Estimated by a model fitted to DFT

| Crystal | Method | Remark | Work of separation [J/m²] |
|---|---|---|---|
| HfW<sub>2</sub>(100) grown on Si(110) | ML-predicted r²SCAN+rVV10 | this method failed a lab check: work of separation | 4.46 |
| TaSb<sub>2</sub>(001) grown on RuAl(111) | ML-predicted r²SCAN+rVV10 | - | 4.52 |
| CuAu(101) on a CaO(110) substrate | ML-predicted r²SCAN+rVV10 | this method failed a lab check: a work of adhesion's change between two substrates | 1.51 |
| Y<sub>2</sub>C(0001) grown on PdTe(0001) | ML-predicted r²SCAN+rVV10 | - | 3.18 |
| Ba<sub>3</sub>P<sub>4</sub>(110) grown on YCuO<sub>2</sub>(11-20) | ML-predicted r²SCAN+rVV10 | - | 1.26 |
| TiSe(10-10) grown on NiGe(011) | ML-predicted r²SCAN+rVV10 | - | 1.09 |
| P42/mnm V8N(100) on P6/mmm TaB2(10-11) | ML-predicted r²SCAN+rVV10 | - | 5.71 |
| BaMoO<sub>3</sub>(100) grown on HfPdSn(100) | ML-predicted r²SCAN+rVV10 | this method failed a lab check: work of separation | 1.75 |
| MoC(11-20) grown on Mo<sub>3</sub>Ga(100) | ML-predicted r²SCAN+rVV10 | - | 5.52 |
| P63/mmc Be(0001) on Fm-3m PtIn2(111) | ML-predicted r²SCAN+rVV10 | - | 1.71 |
| CoF<sub>2</sub>(101) grown on BaPdS<sub>2</sub>(110) | ML-predicted r²SCAN+rVV10 | - | 0.65 |
| LaZn<sub>5</sub>(10-10) grown on TaB<sub>2</sub>(0001) | ML-predicted r²SCAN+rVV10 | - | 3.57 |
| Fe<sub>2</sub>B(101) grown on Lu(10-10) | ML-predicted r²SCAN+rVV10 | - | 3.79 |
| AuSn(10-10) grown on NiGe(011) | ML-predicted r²SCAN+rVV10 | - | 1.85 |
| TmIn<sub>3</sub>(111) grown on Ag<sub>2</sub>MoO<sub>4</sub>(111) | ML-predicted r²SCAN+rVV10 | this method failed a lab check: work of separation | 2.25 |
| Co<sub>2</sub>FeAl(110) grown on GdTaO<sub>4</sub>(001) | ML-predicted r²SCAN+rVV10 | this method failed a lab check: work of separation | 1.12 |
| ZrGe(001) grown on AgCuS(001) | ML-predicted r²SCAN+rVV10 | this method failed a lab check: work of separation | 1.98 |
| YPd<sub>3</sub>(110) grown on ilmenite-type CaSnO<sub>3</sub>(10-14) | ML-predicted r²SCAN+rVV10 | this method failed a lab check: work of separation | 2.04 |
| Im-3m W(111) on Fddd Sc2S3(001) | ML-predicted r²SCAN+rVV10 | this method failed a lab check: work of separation | 2.04 |
| Pm-3m FeRh(110) on P63/mmc V2GaC(0001) | ML-predicted r²SCAN+rVV10 | - | 4.79 |
| Mg(10-11) grown on PaN(111) | ML-predicted r²SCAN+rVV10 | - | 2.14 |
| MnPt(110) grown on ZnWO<sub>4</sub>(110) | ML-predicted r²SCAN+rVV10 | this method failed a lab check: work of separation | 1.55 |
| LaSeF(10-12) grown on Sr<sub>2</sub>Sn(001) | ML-predicted r²SCAN+rVV10 | - | 1.25 |
| V<sub>6</sub>C<sub>5</sub>(0001) grown on HfSe<sub>2</sub>(0001) | ML-predicted r²SCAN+rVV10 | this method failed a lab check: work of separation | 0.32 |